Estimates for ideal, clean interfaces

Q: What does surrogate r²SCAN+rVV10 give for P3121 IrGe4(0001) on P4/mmm CoPt(101)?
A: The work of separation W_sep is 2.93 J/m².

Task: estimate the surrogate r²SCAN+rVV10 result for Ba₅Ta₄O₁₅(0001) [P3̄m1] on PbClF(001) [P4/nmm].
Answer: work of separation W_sep 0.31 J/m²

Q: What does surrogate r²SCAN+rVV10 give for ErMg(110) [Pm3̄m] on CuAl₂(110) [I4/mcm]?
A: The work of separation W_sep is 2.49 J/m².

Q: What does surrogate r²SCAN+rVV10 give for the MoB(110)/Au(001) interface (remark: this method has passed no lab check, and failed one on pairs that react)?
A: The work of separation W_sep is 2.65 J/m².

Task: estimate the surrogate r²SCAN+rVV10 result for Ir₃Ge₇(100) [Im3̄m] on BaTiO₃(100) [Amm2] (remark: this method failed a lab check: work of separation).
Answer: work of separation W_sep 1.06 J/m²

Task: estimate the surrogate r²SCAN+rVV10 result for MgAg(100) [Pm3̄m] on KGa₃(112) [I4̄m2] (remark: this method failed a lab check: work of separation).
Answer: work of separation W_sep 1.43 J/m²

Task: estimate the surrogate r²SCAN+rVV10 result for In(001) [I4/mmm] on YCo₅(101̄0) [P6/mmm].
Answer: work of separation W_sep 3.14 J/m²

Task: estimate the surrogate r²SCAN+rVV10 result for LaSe(100) [Fm3̄m] on SrZn₂As₂(0001) [P3̄m1] (remark: this method failed a lab check: work of separation).
Answer: work of separation W_sep 0.93 J/m²